* GeSe monolayer/Os(0001): ML-r²SCAN+rVV10 work of adhesion W_adh for rigid separation 2.48 J m-2
* a-Hf0.8Zr0.2O2/4H-SiC gate stack: ML-r²SCAN with hybrid band edges (remark: a learned potential made the glass; this method failed a lab check) barrier height for electrons going from 4H-SiC to Hf0.8Zr0.2O2 0.76 eV